Predictions of a model fitted to DFT for real and hypothetical materials:

Calculations on SrFeSi2O6 (C2/c) with ML-r2SCAN+U and HSE06 yield an IR intensity of the most intense mode of 1220 km/mol. Calculations on BaLiTe2O7 (Ama2) with ML-r2SCAN and HSE06 yield an IR intensity of the most intense mode of 956 km/mol. With ML-r2SCAN, we obtain for AgB3C2N8 (P3m1) an IR intensity of the most intense mode of 5497 km/mol. Calculations on Ca2BiSbO6 (C2/m) with ML-r2SCAN yield an IR intensity of the most intense mode of 1446 km/mol.